compound; symmetry; method; wavelength of the reflectance dip [nm]
tetragonal SrCaZnGa2; I-4m2, tetragonal; ML-r²SCAN; 520
trigonal La15CuNi12Pd2; P-3, trigonal; ML-r²SCAN; 484
rhombohedral Cr4C3N; R3m, rhombohedral; ML-r²SCAN; 494
rhombohedral Si5IrMg4; R3m, rhombohedral; ML-r²SCAN; 505
monoclinic Nb3Si3Ni2Bi2S17; P2/m, monoclinic; ML-r2SCAN+rVV10; 524
orthorhombic Mg3Cu2Ga3; Cmcm, orthorhombic; ML-r²SCAN; 526
hexagonal ZrPtCo; P-62m, hexagonal; ML-r²SCAN; 542
tetragonal La2Pd4AuSi3; P-4m2, tetragonal; ML-r²SCAN; 517
cubic Y4Si3; I-43d, cubic; ML-r²SCAN; 450
Cu9Au2Ge; P4/mmm; ML-r²SCAN; 437
cubic Sc6In2O; Fm-3m, cubic; ML-r²SCAN; 482
hexagonal Sc6CoAs2; P6/mmm, hexagonal; ML-r²SCAN; 476
tetragonal Mg2MnAl8Rh19W2; P4/mmm, tetragonal; ML-r²SCAN; 543
Sc4Ti2Ga5; P2/m; ML-r²SCAN; 495
orthorhombic Y3Cu2Ga7; Cmmm, orthorhombic; ML-r²SCAN; 444
rhombohedral Sc8B3V; R-3m, rhombohedral; ML-r²SCAN; 471